ML-r²SCAN+rVV10 gives Au(111) on ZrC(001) (rock salt structure) (remark: this method failed a lab check) an interfacial work of separation of 2.0 J/m2.
ML-r²SCAN+rVV10 predicts that Al(001) on CoO-ended PtCoO2(01−11) (delafossite structure) (remark: this method failed a lab check) has an interfacial work of separation of 3.5 J/m2.
ML-r²SCAN+rVV10 gives Pt(111) on MoN(10−11) (δ-MoN structure) (remark: this method failed a lab check) an interfacial work of separation of 3.8 J/m2.
ML-r²SCAN+rVV10 gives Al(111) on LaAlO3(10−10) (rhombohedral perovskite structure) (remark: this method failed a lab check) an interfacial work of separation of 1.0 J/m2.
ML-r²SCAN+rVV10 gives Rh(111) on Zr-ended ZrB2(0001) (aluminium diboride structure) (remark: this method failed a lab check) an interfacial work of separation of 5.9 J/m2.
ML-r²SCAN+rVV10 predicts that the Cu (001)/C49-type TiSi₂ (001) interface (remark: this method failed a lab check) has an interfacial work of separation of 3.2 J/m2.
ML-r²SCAN+rVV10 predicts that the Ni (001)/Ti-terminated Ti₃AlC₂ (0001) interface (remark: this method failed a lab check) has an interfacial work of separation of 5.4 J/m2.
ML-r²SCAN+rVV10 gives the Pt₃Sn (111)/Y₂SiO₅ (−111) interface (remark: this method failed a lab check) an interfacial work of separation of 1.1 J/m2.
ML-r²SCAN+rVV10 gives the Be (0001)/Ta-terminated Ta₂B (001) interface (remark: this method failed a lab check) an interfacial work of separation of 4.4 J/m2.
ML-r²SCAN+rVV10 predicts that Cu3Au(111) on Ga2O3(0001) (corundum structure) (remark: this method failed a lab check) has an interfacial work of separation of 1.2 J/m2.
ML-r²SCAN+rVV10 predicts that the Sn (100)/Ti₂N (101) interface (remark: this method failed a lab check) has an interfacial work of separation of 2.4 J/m2.
ML-r²SCAN+rVV10 gives the TiN (001)/Mo₂C (111) interface (remark: this method failed a lab check) an interfacial work of separation of 2.7 J/m2.
ML-r²SCAN+rVV10 gives Ni(001) on Ru-ended RuSi(111) (caesium chloride structure) (remark: this method failed a lab check) an interfacial work of separation of 4.1 J/m2.
ML-r²SCAN+rVV10 predicts that CoAl(110) on Mo-ended MoB2(0001) (rhombohedral MoB2 structure) (remark: this method failed a lab check) has an interfacial work of separation of 4.7 J/m2.
ML-r²SCAN+rVV10 predicts that the Pt (111)/Co-terminated CoSi (111) interface (remark: this method failed a lab check) has an interfacial work of separation of 4.0 J/m2.
ML-r²SCAN+rVV10 gives the RuAl (110)/Bi₂O₃ (010) interface (remark: this method failed a lab check) an interfacial work of separation of 1.2 J/m2.
ML-r²SCAN+rVV10 predicts that the CuAu (101)/LaScO₃ (001) interface (remark: this method failed a lab check) has an interfacial work of separation of 1.1 J/m2.
ML-r²SCAN+rVV10 gives the Sb (0001)/Al-terminated Ti₂AlN (0001) interface (remark: this method failed a lab check) an interfacial work of separation of 0.8 J/m2.
ML-r²SCAN+rVV10 predicts that the Mg (0001)/ZnO (11−20) interface (remark: this method failed a lab check) has an interfacial work of separation of 1.6 J/m2.
ML-r²SCAN+rVV10 predicts that the Ru (0001)/Mo₂N (100) interface (remark: this method failed a lab check) has an interfacial work of separation of 4.3 J/m2.
ML-r²SCAN+rVV10 gives the RuAl (110)/HfN (110) interface (remark: this method failed a lab check) an interfacial work of separation of 3.8 J/m2.
ML-r²SCAN+rVV10 predicts that the Pb (001)/rutile-type GeO₂ (100) interface (remark: this method failed a lab check) has an interfacial work of separation of 0.4 J/m2.
ML-r²SCAN+rVV10 predicts that Pb(001) on Zr-ended SrZrO3(101) (orthorhombic perovskite structure) (remark: this method failed a lab check) has an interfacial work of separation of 0.5 J/m2.
ML-r²SCAN+rVV10 gives the Al (111)/NaCl (001) interface (remark: this method failed a lab check) an interfacial work of separation of 0.2 J/m2.
ML-r²SCAN+rVV10 predicts that the Os (0001)/SrMoO₄ (001) interface (remark: this method failed a lab check) has an interfacial work of separation of 1.0 J/m2.
ML-r²SCAN+rVV10 gives the W (110)/B-terminated YB₂ (0001) interface (remark: this method failed a lab check) an interfacial work of separation of 6.3 J/m2.
ML-r²SCAN+rVV10 predicts that the Y (0001)/ZnTiO₃ (10−14) interface (remark: this method failed a lab check) has an interfacial work of separation of 3.1 J/m2.
ML-r²SCAN+rVV10 predicts that the Ni (001)/TiN (110) interface (remark: this method failed a lab check) has an interfacial work of separation of 3.7 J/m2.
ML-r²SCAN+rVV10 predicts that the CoAl (110)/Sn-terminated SrSnO₃ (010) interface (remark: this method failed a lab check) has an interfacial work of separation of 2.2 J/m2.
ML-r²SCAN+rVV10 predicts that the Ru (0001)/ReB₂ (11−20) interface (remark: this method failed a lab check) has an interfacial work of separation of 5.5 J/m2.
ML-r²SCAN+rVV10 gives Tl(0001) on S-ended Ti2SC(0001) (211 MAX structure) (remark: this method failed a lab check) an interfacial work of separation of 1.1 J/m2.
ML-r²SCAN+rVV10 gives the Cu₃Au (111)/TiSi-terminated Ti₅Si₃ (0001) interface (remark: this method failed a lab check) an interfacial work of separation of 3.0 J/m2.